Estimated by a model fitted to DFT

* Fd-3m LaRh2 (111) on a R-3c RhF3 (01-12) substrate: ML-estimated r2SCAN+rVV10 (remark: this method failed a lab check: work of separation) ideal work of separation 3.3 J/m2
* C2/m Pt3Si (10-1) on a Fd-3m MgAl2O4 (110) substrate: ML-estimated r2SCAN+rVV10 (remark: this method failed a lab check: work of separation) ideal work of separation 1.6 J/m2